Estimates, from a fitted model

Columns: ML-estimated E_g [eV]; ML-estimated total thermal conductivity [W/(cm K)]
GaInEu₂O₆ = 3.0, 0.053
Tl₀.₈₁In₀.₈Sn₀.₁₉Se₂ = 1.7, 0.0042
AgKCl₂ = 4.3, 0.009
Cs₀.₉₇Rb₀.₀₃DyZnS₃ = 3.3, 0.012
monoclinic CuInNa₂S₃ (space group P2₁/c) = 2.0, 0.010
V₂SrSO₈ = 2.1, 0.020
Ga₄MgSb₄Se = 1.0, 0.052
Cd₃AsBrO₄ = 3.1, 0.016
CdGa0.4Yb1.6O4 = 3.9, 0.038
Ba₂Si₀.₉₆C₀.₀₄O₄ = 6.2, 0.018
GaCl = 2.9, 0.013
monoclinic Rb₂Zn₂.₉₆Cd₀.₀₄Se₄ (space group P2/c) = 2.9, 0.010
Al₀.₉Zn₀.₁Sb₀.₉Te₀.₁ = 1.5, 0.077
Na2La6Tb2Cd2O15 = 4.3, 0.013
CsSmGe₀.₉₉Hf₀.₀₁Te₄ = 1.1, 0.0053
Cd₂ScSbSO₉ = 4.1, 0.018